The numbers that follow are not calculations or measurements: all are machine-learned estimates of what the specified method would give. Some random noise has been added.

Estimated HSE06 predicts the defect binding energy (pair and separate parts all uncharged, positive means bound) for Bi substituting for Si immediately neighbouring Na on the Ge sublattice in SiGe, ordered as zinc blende (the real alloy is random) to be 2.62 eV.
For a single Co interstitial and the Br_Ge substitutional defect in adjacent positions in the germanium lattice, the pairing energy (isolated neutral defects minus neutral pair, positive if bound) at the estimated HSE06 level of theory is 1.94 eV.
Modelling Ta at an interstitial site attached to a complex of one vacancy and two C on adjoining lattice sites in Si (Fd-3m) with estimated HSE06, one finds that the interstitial binding energy (relative to the existing neutral cluster and a distant neutral interstitial, positive if bound) is 4.6 eV.
Estimated pair binding energy (energy of the isolated neutral defects minus that of the neutral pair) for SiO2 (P3221) with the Li_i defect sitting right next to the Cr-on-Si substitution (estimated HSE06): about 5.73 eV.
Estimated HSE06 predicts the pairing energy (isolated neutral defects minus neutral pair, positive if bound) for a defect pair in GeO2 (P42/mnm) with the V_O defect next to Pd at an interstitial site to be about 4.50 eV.
For the Co-on-Ge substitution as a nearest neighbour of a single Na interstitial in rutile GeO2 (remark: all defects neutral), the binding energy expected from estimated HSE06 is about 3.6 eV.
Estimated r2SCAN+rVV10 film-substrate work of separation (including relaxation, with the impurity remaining on the surface where it is more stable) for Tl(0001) on Ti-ended 211 MAX-type Ti2AlN(0001) with 7.0 C atoms per square nanometre where the two meet (remark: this method has passed no lab check, and failed one on pairs that react): 1.7 J/m2.
Within estimated r2SCAN, the segregation energy (negative when the best interface site is more stable than a site inside the semiconductor) for the Sn_Si substitutional defect in the interfacial region of CoSi2 (fluorite type)/SiGe(001) (remark: an idealized interface) comes to -0.12 eV.
We report the estimated r2SCAN work of separation after relaxation for a film of Ag(001) on quartz-type SiO2(0001) with S at a dose of 8.8e14 cm^-2 at the interface (remark: not checked against measurements) as 0.1 J/m².
The value we adopt for the estimated HSE06 neutral-pair binding energy (positive when the pair is more stable than its separate neutral parts) of substitutional vanadium on the Zn site and O substituting for Te in adjacent positions in the zinc-blende ZnTe lattice is 1.8 eV.
Modelling the Ti(0001)/AlF3(10-10) (rhombohedral trifluoride structure) interface after the addition of 5.0 atoms of Cr per square nanometre (remark: this method failed a lab check: a work of adhesion's change between two substrates) with estimated r2SCAN+rVV10, one finds that the work of separation after relaxation is 1.3 J/m2.
In the estimated HSE06 description of a complex of an extra Ni atom between lattice sites and an extra S atom between lattice sites at nearest-neighbour separation in LaAlO3 (R-3c) (remark: all defects neutral), the binding energy is about 3.27 eV.
